| Compound | Symmetry | System | Method | Remark | Result |
|---|---|---|---|---|---|
| MgTcInO3 | P6_322, #182 | - | ML-r2SCAN | - | estimated band gap 0.3 eV |
| a-La2O3-HfO2-Nb2O5-Lu2O3 (molar ratio 38.9:41.3:10.3:9.5) | - | - | ML-r²SCAN with HSE06's shift | a learned potential made the glass; this method failed a lab check | estimated Tauc gap 4.7 eV |
| Ca3AlN3 | P6_3/m, #176 | at T = 300 K | ML-r2SCAN | - | monoisotopic lattice thermal conductivity 9 W/(m·K) |
| K2Ta5N8(001) surface | P2/m, #10 | - | ML-r²SCAN+rVV10 | - | surface energy 0.5 J/m^2 |
| 1L-MoSSe (Se side down)/Tl(0001) | - | - | ML-r²SCAN+rVV10 | - | W_ad (unrelaxed) 0.5 J/m^2 |
| C10H6N6O3 | P-1 | - | ML-r²SCAN+rVV10 | - | hole effective mass m_p* 7 m0 |
| Zn(0001) [P6_3/mmc]/Mg(0001) [P6_3/mmc] stack, fit 2 | - | - | ML-r²SCAN+rVV10 | this method failed a lab check | work of separation 1.2 J/m^2 |
| RhCu2Au | P4/mmm | - | ML-r2SCAN | - | bulk modulus K 183 GPa |